# Learned estimates of DFT results for known or invented materials (not calculations)

At the ML-r²SCAN level, RaLa₂ZnTe₅ in #140 (temperature: 300) shows an average lattice thermal conductivity κL at 300 K without isotope scattering (Boltzmann transport equation, r2SCAN) of 0.58 W/(m·K).

According to ML-HSE06, CsCaH₂F in #6 has a predicted electronic band gap of 4.37 eV.

At the ML-r2SCAN+U and HSE06 level, SrNiPtO₄ in #74 shows a total (electronic + ionic) dielectric constant of 9.6.

At the ML-r²SCAN level, La₄RhSi₃ in #25 shows a predicted electronic band gap of 0.00 eV.